## TaPd4In4 (I4/mmm)
ML-r2SCAN meta-GGA results
ε_2^inter(5 eV): 7.81

## Y4SiSb2S (P2/m)
ML-r2SCAN meta-GGA results
ε_2^inter(5 eV): 8.39

## CaNi4Mg2Al (R-3m)
ML-r2SCAN meta-GGA results
ε_2^inter(5 eV): 4.71

## Pt₃ZnTi₃Hf₂ (C2/m, monoclinic)
ML-r2SCAN meta-GGA results
ε_2^inter(5 eV): 11.5

## Sr4Au2Si5 (P2/m)
ML-r2SCAN meta-GGA results
ε_2^inter(5 eV): 6.06

## Pt₂RhMn (Cmmm, orthorhombic)
ML-r2SCAN meta-GGA results
ε_2^inter(5 eV): 5.73

## ZnNi₈Y₃ (R3m, rhombohedral)
ML-r2SCAN meta-GGA results
ε_2^inter(5 eV): 8.29

## Mn₂RuBa (P2₁/m, monoclinic)
ML-r2SCAN meta-GGA results
ε_2^inter(5 eV): 4.96